Rough figures, taken from calculations and perturbed at random.

Using approximate HSE, we find that the interfacial segregation energy (Ge bulk reference) for interstitial lithium at the interface of germanium grown on (111)-oriented silicon (1.95×10¹⁴ per cm²) is about -0.06 eV.
Approximate PBE0 (0/2−) transition level above the valence band for the O_i defect in sapphire (aluminium oxide): 4.90 eV.
For a system consisting of the (Li_Ga + Ca_Ga) complex in monoclinic gallia (remark: the host may rearrange around Ca_Ga–Li_Ga(+1)), the approximate PBE0 (+/0) donor level above the valence band is 1.3 eV.
Approximate HSE | Bi_Ge or Bi_Si at the Ge/Si(110) interface (1.59×10¹⁴ per cm²) | interfacial segregation energy (Ge bulk reference) | 0.00 eV
